Estimated by a model fitted to DFT

estimated HSE06 run on monoclinic HfO2, vanadium interstitial defect neighboring a zirconium substitutional on hafnium (remark: shallow levels aren't counted) finished: (0/-) thermodynamic transition level above the valence band edge = 4.85 eV